Machine-learning estimates, not calculations

[ML-estimated HSE06] wurtzite AlN (P63mc), single Nb atom replacing Al with interstitial Na as its nearest neighbour: stabilization energy of the pair in Nb_Al(0) + Na_i(+1) → Nb_Al–Na_i(+1) = 0.42 eV
[estimated HSE06] bixbyite In2O3, Ca substituting for In as a nearest neighbour of an extra Na atom between lattice sites: binding energy for Ca_In(-1) + Na_i(+1) → Ca_In–Na_i(0) = 0.56 eV
[ML-estimated HSE06] beta-Si3N4 (#176), complex of vanadium at an interstitial site and an O-on-N substitution: binding energy (positive if they attract) (between neutral defects) = 1.89 eV
[estimated HSE06] cubic BAs (F-43m), substitutional F on the As site as a nearest neighbour of a vacancy left by a missing As atom: binding energy for F_As(+1) + v_As(+1) → F_As–v_As(+2) = 0.53 eV
[estimated HSE06] monoclinic ZrO2 (P21/c), O at an interstitial site as a nearest neighbour of C substituting for O: binding energy at E_F = mid-gap = 4.16 eV
[estimated HSE06] β-Ga2O3, nearest-neighbour pair of the N-on-O substitution and W at a site normally held by Ga: binding energy (positive if they attract) (between neutral defects) = 1.9 eV
[ML-predicted HSE06] alpha-Al2O3 (R-3c), Ti-on-Al substitution and Sn substituting for Al side by side: equilibrium binding energy at the valence band's top = -0.4 eV
[ML-predicted HSE06] C (Fd-3m), substitutional nitrogen on the carbon sublattice paired with selenium at a carbon site: binding energy of the complex formed via N_C(+1) + Se_C(+1) → N_C–Se_C(+2) = 0.24 eV